crystal, space group, system, method, remark, acceptor ionization energy (0/-) [eV]
rhombohedral O12 Sc6 Se1, "R3̄, no. 148", native oxygen interstitial, ML-r2SCAN with HSE06 band edges, further charges may be stable, 2.38
Zn4Te3Se, P-43m, Li on Zn's site, ML-DFT-HSE06, further charges may be stable, 0.06
HfTi3O8, I-42m, V on Hf's site, ML-DFT-HSE06, further charges may be stable, 2.49
monoclinic Ge1 Ir1 Se1, "P2₁, no. 4", selenium-site arsenic, ML-DFT-HSE06, further charges may be stable, 0.01
monoclinic Al2 Cu2 S1 Se3, "C2, no. 5", sulfur-site nitrogen, ML-r2SCAN with HSE06 band edges, further charges may be stable, 0.47
rhombohedral Hf1 In4 S6 Se2, "R3m, no. 160", selenium-on-sulfur antisite, ML-r2SCAN with HSE06 band edges, further charges may be stable, 1.95
monoclinic Ba1 O8 P2 Si1, "C2/m, no. 12", silicon-site indium, ML-r2SCAN with HSE06 band edges, further charges may be stable, 1.45
triclinic Al2 O14 P4 Sr1, "P1̄, no. 2", aluminum-site nickel, ML-DFT-HSE06, further charges may be stable, 1.51